Machine-learning estimates for possibly hypothetical materials (not simulated directly).

ML-r²SCAN with HSE06 band edges run on ScRu on ZnO(000-1) (remark: this method failed a lab check) finished: φ_Bn = -0.1 eV
ML-r²SCAN with HSE06 band edges run on W/N-terminated diamond (110) (remark: this method failed a lab check) finished: φ_Bn = 2.7 eV
ML-r²SCAN with HSE06 band edges run on IrSn on AlAs(001) (remark: this method failed a lab check) finished: φ_Bn = 0.9 eV
ML-r²SCAN with HSE06 band edges run on Hf3Rh5/Si (110), with interfacial Ga (remark: this method failed a lab check) finished: φ_Bn = 0.6 eV
ML-r²SCAN with HSE06 band edges run on Ta2Co/Ga2AsSb (001) (remark: this method failed a lab check) finished: φ_Bn = 0.2 eV
ML-r²SCAN with HSE06 band edges run on HfRu/Si (001), with interfacial W (remark: this method failed a lab check) finished: φ_Bn = 0.4 eV
ML-r²SCAN with HSE06 band edges run on ErPt3/c-BN (001) (remark: this method failed a lab check; 4f levels left out) finished: φ_Bn = 3.8 eV
ML-r²SCAN with HSE06 band edges run on ZrGe2 on c-BN(001) (remark: this method failed a lab check) finished: φ_Bn = 3.3 eV
ML-r²SCAN with HSE06 band edges run on PdCu/diamond (110) (remark: this method failed a lab check) finished: φ_Bn = 4.0 eV
ML-r²SCAN with HSE06 band edges run on CaGe2 on GaP(001) (remark: this method failed a lab check) finished: φ_Bn = 1.0 eV
ML-r²SCAN with HSE06 band edges run on YGa2 on AlGaAs2(110) (remark: this method failed a lab check) finished: φ_Bn = 0.8 eV
ML-r²SCAN with HSE06 band edges run on YPd3/c-BN (110) (remark: this method failed a lab check) finished: φ_Bn = 2.5 eV
ML-r²SCAN with HSE06 band edges run on CaSi2/SiGe (001) (remark: this method failed a lab check) finished: φ_Bn = 0.6 eV
ML-r²SCAN with HSE06 band edges run on Fe5Si3/diamond (110) (remark: this method failed a lab check) finished: φ_Bn = 4.3 eV
ML-r²SCAN with HSE06 band edges run on Gd3Si5 on c-BN(110) (remark: this method failed a lab check; 4f levels left out) finished: φ_Bn = 2.6 eV
ML-r²SCAN with HSE06 band edges run on Ti3Rh5/β-Ga2O3 (001) (remark: this method failed a lab check) finished: φ_Bn = 0.2 eV